Estimates, from a fitted model

For each compound: ML-estimated room-temperature thermal conductivity [W/(m K)]; ML-estimated Young's modulus [gigapascals]; ML-estimated atomic volume [Å³]; ML-estimated Debye temperature [K]
RbCl0.7Br0.3: 2.0 18.8 37 158
Si3In4: 4.9 73 24 244
Zn2.7Mg0.3N2: 5.5 161 11.6 444
TmAgSeO: 1.5 94 17.7 243
Ca2.88Fe0.09Mn0.027Cd0.003Al2Si3O12: 6.7 259 10.4 811
Ba2HoNb0.96Ta0.04Ce0.018O6.04: 2.8 209 15.0 435
Zn0.88Be0.12Se: 4.9 80 22 283
V5Se4: 3.5 122 16.3 331
GaH10B3O11: 1.7 42.3 8.8 422
YbCd2Bi2: 2.0 46.5 29 142
Pb0.66Sn0.34S: 0.66 64 26 205
Ga17H17S2: 3.0 42.8 15.1 289
P-4c2 Ni2Ge3: 31 148 14.3 353
AgBi4SCl11: 0.40 26.8 26 157
PrGePd: 5.8 97 21 245
K3BI6: 0.46 11.3 41 105